Estimates, from a fitted model

Columns: ML-estimated coefficient of thermal expansion [10⁻⁶/K]; ML-estimated atomic volume [Å³]; ML-estimated polycrystalline Young's modulus [gigapascals]
CPd: 11, 11.51, 158
Fe₃Ge₂: 15, 13.12, 157
SbPb₀.₃Sr₀.₇ClO₂: 17, 19.37, 56
I4/mmm CoLi₂: 28, 15.16, 33.7
Cmce Cu₃V₂S₈: 15, 19.56, 45.1
KY₀.₁₅Sm₀.₈₅PdO₃: 13, 15.16, 126
SmSi2Co2C: 9, 13.68, 226
HgAl₃NaS₆: 11, 22.3, 46.8
Pnma W₃C₂: 5.8, 11.40, 476
Cs₇Al₂F₁₃: 29, 20.6, 34.2
ScTi₃: 9, 18.96, 109
Ta₂Cu₇O₁₂: 7.4, 11.34, 144
Al₅Si₃: 14, 18.01, 98
P6₃/mmc CoC₂: 7.7, 8.32, 300
ErZnCo: 13, 17.67, 95
C2/c NaCoSi₂O₆: 10, 10.43, 170